Estimates, from a fitted model

# ML-estimated work function [eV]; ML-estimated Vickers hardness H_V [GPa]
EuGa₆S₃Se₇ | 5.0 3.2
Mn₂Sb₀.₉₂Bi₀.₀₈ | 4.2 1.8
Sc₀.₇Y₀.₃Si₀.₉₁ | 3.3 7.1
Ce₀.₈₄La₀.₁₆B₆ | 2.5 30
ordered Rb₀.₅Li₀.₅I | 3.9 0.23
C₆Y | 4.6 19
Tl2O5 | 6.0 3.3
SnSrTl | 3.5 1.3
cubic Ti₀.₀₃Hf₀.₉₇N₀.₉₄ (space group Fm3̄m) | 2.9 27
AsB5.5765Ga0.2935 | 5.4 25
Zn₀.₈C₁.₂N₂ | 5.4 4.5
IOSb | 5.2 1.4
rhombohedral Ta₁₃.₉₄Sb₀.₀₆AuS₂ (space group R3̄) | 4.2 8
Tl₀.₉₇Bi₀.₀₃ | 3.9 0.22
tetragonal Gd₂O₄Zn (space group P4/ncc) | 4.4 6.6
Ti2B3 | 4.0 30
Ni₃Pr₂Ta | 3.1 4.3
TlBi₀.₃₆Sb₀.₆₄Te₂ | 4.8 0.49
TbSb₀.₉₂As₀.₀₈ | 4.1 3.3
Al₀.₅Ga₀.₅Sb | 4.8 4.1